Estimates for ideal, clean interfaces

| compound | theory | remark | work of separation [J/m²] |
|---|---|---|---|
| cubic lanthanum monotelluride (100) on cubic potassium zinc fluoride (100) | surrogate r2SCAN+rVV10 | this method failed a lab check: work of separation | 0.79 |
| I41md NbP(001) on P-6m2 NbN(10-10) | surrogate r2SCAN+rVV10 | - | 3.9 |